Predictions of a model fitted to DFT for real and hypothetical materials.

[ML-DFT-HSE06] Mg2Al2CrIrS8 in Imma, orthorhombic: ion-clamped dielectric constant = 6.45
[ML-DD-RSH-CAM] Cu2MgSiS4 in Pmn21, orthorhombic, N-on-S substitution (N_S) (remark: further charges may be stable): acceptor ionization energy (-/0) = 1.61 eV
[ML-r2SCAN+U] MnAuI6 in C2/c, monoclinic: effective mass of holes = 1.42 m₀
[ML-r2SCAN+rVV10] amorphous Si62Ta21Cr10Ca7 oxide (remark: a learned potential made the glass): formation energy per atom = -2.96 eV per atom
[ML-DFT-r2SCAN] amorphous boron hafnium oxide (Hf/(B+Hf) = 0.32) (remark: a learned potential made the glass): ε(0) = 7.7
[ML-r2SCAN+rVV10 with HSE06 band edges] Os (0001) coating on rock salt-type SrO (001): barrier height ΦBn = 2.77 eV
[ML-DFT-r2SCAN] YMgIn3GeN6 in P21: bulk modulus K = 139 GPa
[ML-r2SCAN+rVV10 with HSE06 band edges] BiOF (001) grown on BaZrO3 (100): valence band step from BaZrO3 to BiOF = -1.10 eV
[ML-r2SCAN+rVV10 with HSE06 band edges] Cu3AsS4 (010) contacted by TiSi (110) (remark: this method failed a lab check): barrier height ΦBn = 0.48 eV
[ML-r2SCAN+U+rVV10] RbCuGe3BiO9 in R3m, rhombohedral: modulus of elasticity in shear = 31.8 GPa
[ML-DFT-HSE06] Sr7Cu2B2Te2Pb2 in R-3, rhombohedral: estimated bandgap energy = 0.68 eV
[ML-r2SCAN+rVV10 with HSE06 band edges] AuBr (001) grown on Cu2CdGeTe4 (110): valence band step from Cu2CdGeTe4 to AuBr = -0.79 eV
[ML-DFT-r2SCAN] MgAs4 in P21/c, monoclinic (remark: without LO-TO splitting): highest optical phonon frequency at Γ = 297 cm⁻¹
[ML-DFT-r2SCAN] Mg2ZnTe3 in Cc, monoclinic: r2SCAN-BTE orientationally averaged lattice thermal conductivity at 300 K in the isotopically pure limit = 10.6 W/m-K
[an ML model of a dielectric-dependent hybrid with spin–orbit coupling] β-(In0.25Sc0.75)2Te3/β-(Al0.375Ga0.625)2O3 heterostructure (substrate: β-Al0.75Ga1.25O3(001)) (remark: this method failed a lab check): valence band step from β-Al0.75Ga1.25O3 to β-In0.5Sc1.5Te3 = 0.87 eV
[ML-DFT-HSE06] YZn2NbN4 in I-42m, tetragonal: estimated bandgap energy = 2.98 eV